Compound  Space group  Case  Method  Remark  Result
Li2O(111) (Fm-3m)/Ca3Ti2O7(100) (Cmc21)  -  -  ML-r2SCAN+rVV10 with HSE06 band edges  -  Ev(Li2O) - Ev(Ca3Ti2O7) 0.02 eV
In0.125Ga0.875As0.125Sb0.875/In0.4375Al0.5625As0.5625Sb0.4375 heterojunction on a (001) GaSb substrate  -  -  ML-HSE06 + SOC  this method failed a lab check  Ec(In0.4375Al0.5625As0.5625Sb0.4375) - Ec(In0.125Ga0.875As0.125Sb0.875) 0.20 eV
In0.4375Ga0.5625As0.3125P0.6875/AlP heterojunction on a (001) GaP substrate  -  -  ML-HSE06 + SOC  this method failed a lab check  Ev(In0.4375Ga0.5625As0.3125P0.6875) - Ev(AlP) 1.04 eV
CdZnSiTe4  I-4  -  ML-r2SCAN+rVV10  -  isotopically pure average lattice thermal conductivity at room temperature (r2SCAN, BTE) 3.5 W/m·K
BeGa/a-Al2O3, interfacial oxygen 7 nm⁻²  -  -  ML-DFT (r2SCAN)  a learned potential made the glass  unrelaxed work of separation 3.27 J m⁻²
Ti3PdN  Cmcm  neutral N vacancy (VN), N-rich  ML-DFT (r2SCAN)  -  E_form 4.67 eV
Sb(01-12)/single-layer MoSSe (S side down) contact  -  -  ML-r2SCAN+rVV10 with HSE06 band edges  this method failed a lab check  electron Schottky barrier 0.24 eV
K2TiTeSe3S3  P-1  -  ML-r2SCANh  -  high-frequency dielectric constant 6.31
Ca2Nb2O7  Cmc21  (041) surface, from the bulk band edges  ML-DFT (r2SCAN)  -  ionisation energy 6.87 eV
Ca0.5Ba0.5MnO3/BaZrO3 heterojunction on a (001) GdScO3 substrate  -  -  an ML model of a dielectric-dependent hybrid + SOC  this method failed a lab check  Ec(BaZrO3) - Ec(Ca0.5Ba0.5MnO3) 1.57 eV
NaGeSi2As3  C2/m  -  ML-r2SCAN+rVV10  -  me* 0.40 m_e
C49-TiSi2 on AlN(10-10)  -  -  ML-DFT (r2SCAN)  -  interface energy E_int 2.07 J m⁻²